{"compound": "Sr2Ca2Ta2CrN8", "space_group": "P21", "method": "ML-DFT-HSE06", "index of refraction (n)": 2.3}
{"compound": "Ag4CuAl2", "space_group": "P21/m", "method": "ML-DFT-r2SCAN", "lowest of the three principal unscreened plasma energies [eV]": 5.9}
{"compound": "orthorhombic Ni5PtGa6", "space_group": "#65", "method": "ML-DFT-r2SCAN", "average speed of sound [km/s]": 2.4}
{"compound": "orthorhombic Pd6Mg2Au", "space_group": "#69", "method": "ML-DFT-r2SCAN", "imaginary part of the interband dielectric function at 0.75 eV": 33}
{"compound": "rhombohedral YUO4", "space_group": "#166", "method": "ML-r2SCAN+U shifted to the HSE06 gap", "birefringence at 589 nm": 0.12}
{"compound": "trigonal In36TcTe18S17", "space_group": "#156", "method": "ML-r2SCAN+rVV10", "ρ [g/cm³]": 5.3}
{"compound": "hexagonal Ti5Zn3", "space_group": "#193", "method": "ML-DFT-r2SCAN", "ε2 at 633 nm": 22}
{"compound": "cubic BP (111)B/tetragonal AcOBr (001)", "method": "ML-r2SCAN+rVV10", "interface dipole [eV]": 0.0}
{"compound": "CH10AlFN2O6P2", "space_group": "Cmcm", "method": "ML-r2SCAN+rVV10", "energy of cohesion [eV atom⁻¹]": 4.4}
{"compound": "monoclinic Pd6IrAg2", "space_group": "#12", "method": "ML-DFT-r2SCAN", "remark": "probably metallic, and in good metals electrons carry most of the heat", "lower limit of lattice thermal conductivity [W/m·K]": 0.77}
{"compound": "L12 CuAu3 (111)/rhombohedral Ti2O3 (0001)", "method": "ML-r2SCAN+rVV10", "CPD [eV]": 1.7}
{"compound": "rhombohedral Ti3VC4", "space_group": "#166", "method": "ML-DFT-r2SCAN", "intensity reflection coefficient at 550 nm [%]": 50}
{"compound": "Ca2CoZnN", "space_group": "P4/mmm", "method": "ML-DFT-r2SCAN", "paramagnetic Curie temperature θp [K]": -572}
{"compound": "orthorhombic YMg5", "space_group": "#65", "method": "ML-DFT-r2SCAN", "electronic density of states at the Fermi level N(EF) [per eV per atom]": 0.53}
{"compound": "Pd2PtAl", "space_group": "I4/mcm", "method": "ML-DFT-r2SCAN", "lowest of the three principal unscreened plasma energies [eV]": 4.7}
{"compound": "scheelite-type rubidium metaperiodate", "method": "ML-DFT-r2SCAN", "highest long-wavelength LO phonon frequency ωLO [cm-1]": 860}
{"compound": "tetragonal K3PO3Se", "space_group": "#81", "method": "ML-r2SCAN shifted to the HSE06 gap", "n∞": 1.7}
{"compound": "Pb6NpTe2I3", "space_group": "C2/m", "method": "ML-r2SCAN+rVV10", "ρ [g/cm³]": 7.9}
{"compound": "hexagonal Sc4C2BiS", "space_group": "#187", "method": "ML-DFT-r2SCAN", "Debye characteristic temperature [K]": 459}
{"compound": "Ba8In2Ga", "space_group": "C2/m", "method": "ML-DFT-r2SCAN", "g(EF) [per eV per atom]": 0.41}
{"compound": "Sn2P3Ru10", "space_group": "P63/mmc", "method": "ML-DFT-r2SCAN", "B/G": 2.5}
{"compound": "tetragonal Sc3Mn5B2IrN7", "space_group": "#115", "method": "ML-DFT-r2SCAN", "spin polarization of the density of states at the Fermi level [%]": -3}
{"compound": "trigonal Ta2Ni4Zn3", "space_group": "#164", "method": "ML-DFT-r2SCAN", "lowest of the three principal unscreened plasma energies [eV]": 3.3}
{"compound": "orthorhombic Th2MoOs3", "space_group": "#62", "method": "ML-DFT-r2SCAN", "elastic modulus (E) [GPa]": 108}